| Compound | Functional | Remark | Interfacial work of separation [J/m²] |
|---|---|---|---|
| Ti$_3$AlN(110)/hexagonal C(0001) | ML-r2SCAN+rVV10 | this method failed a lab check | 1.85 |
| Im-3m V(100) on Fd-3m Ag2MoO4(111) | ML-r2SCAN+rVV10 | this method failed a lab check | 3.97 |